Rough figures, taken from calculations and perturbed at random

approximate HSE06 gives Al on Si's site next to B on Si's site in Si2N2O (Cmc21) a pair binding energy for a Fermi level at the valence band's top of 0.69 eV.
approximate r2SCAN gives interstitial Sn atoms [0] in SiC (P63mc) (4H) (remark: r2SCAN's barrier changed by +0.55 eV from the smaller supercell to the larger, so it may not be converged in the cell's size) a migration barrier (within the (0 0 1) plane) of 2.99 eV.
approximate HSE06 predicts that a complex of a Ga_Sn substitution and substitutional N on the O sublattice in rutile SnO2 (P42/mnm) (remark: Ga_Sn–N_O(+4) may not be converged; Ga_Sn–N_O(+3) has rearranged away from the named sites) has a +4/+3 ionization level above the VBM of 1.32 eV.
approximate HSE06 gives the Zr_Sc-V_O complex in cubic Sc2O3 (Ia-3) a binding energy of the complex formed via Zr_Sc(+1) + v_O(+1) → Zr_Sc–v_O(+2) of -0.77 eV.
approximate HSE06 predicts that C at a N site in hexagonal GaN has a location of ε(0/-1) above the valence band edge of 0.96 eV.
approximate HSE06 gives the nearest-neighbour pair of one Ti atom in place of a host Zr atom and one Ge atom in place of a host Zr atom in monoclinic ZrO2 a ε(0/-2) referenced to the valence band edge of 3.85 eV.
approximate r2SCAN predicts that interstitial Fe, q = +3 in β-Ga2O3 (unpaired electrons: 5) has a hopping barrier for long-range diffusion (along [0 1 0]) of 1.03 eV.
approximate HSE06 gives a vacancy of Al next to a vacancy of O in α-Al2O3 (R-3c) a -1/-2 charge-state transition energy above the VBM of 5.04 eV.